# Values estimated by a neural network for real and hypothetical materials (not calculations)

We ran ML-hybrid DFT (HSE06) on Y3Si6N11 (space group P4bm) and found that its electronic polarizability is 31.5 Å³ per formula unit.